Machine-learning estimates, not calculations

When BiOI(001) (P4/nmm) on a La2O3(0001) (P-3m1) substrate is calculated with ML-estimated r2SCAN+rVV10, the work of separation is 0.27 J/m². When Y2Ti2O7(110) (Fd-3m) on a VFeSb(110) (F-43m) substrate is calculated with ML-estimated r2SCAN+rVV10, the work of separation is 1.32 J/m². When ThNi2(0001) (P6/mmm) on a Zr(10-10) (P6_3/mmc) substrate is calculated with ML-estimated r2SCAN+rVV10, the work of separation is 4.51 J/m². When CuPd(110) bonded to Mo2B(101) (CuAl2 type) is calculated with ML-estimated r2SCAN+rVV10 (remark: this method has passed no lab check, and failed one on pairs that react), the work of separation is 4.07 J/m². We ran ML-estimated r2SCAN+rVV10 on Fm-3m HoS(100) on Fm-3m NdTe(100) and found that its work of separation is 0.86 J/m². We ran ML-estimated r2SCAN+rVV10 on P63/mmc Mg(0001) on P-3m1 TiSe2(0001) and found that its work of separation is 0.96 J/m². We ran ML-estimated r2SCAN+rVV10 on Pt(001) bonded to NbB(010) (CrB type) (remark: this method has passed no lab check, and failed one on pairs that react) and found that its work of separation is 5.64 J/m². We ran ML-estimated r2SCAN+rVV10 on Hf2Ge(101) (I4/mcm) on a WSe2(0001) (P6_3/mmc) substrate (remark: this method failed a lab check: work of separation) and found that its work of separation is 0.66 J/m². When NdGa2(0001) (P6/mmm) on a MoSi2(101) (I4/mmm) substrate is calculated with ML-estimated r2SCAN+rVV10, the work of separation is 3.04 J/m². We ran ML-estimated r2SCAN+rVV10 on Zr(10-10) (P6_3/mmc) on a TlSe(100) (I4/mcm) substrate (remark: this method failed a lab check: work of separation) and found that its work of separation is 2.76 J/m². We ran ML-estimated r2SCAN+rVV10 on Be(10-11) (P6_3/mmc) on a HoHg(111) (Pm-3m) substrate and found that its work of separation is 2.35 J/m². When Pnma BeAl2O4(101) on Pm-3m K3OI(100) is calculated with ML-estimated r2SCAN+rVV10, the work of separation is 1.94 J/m².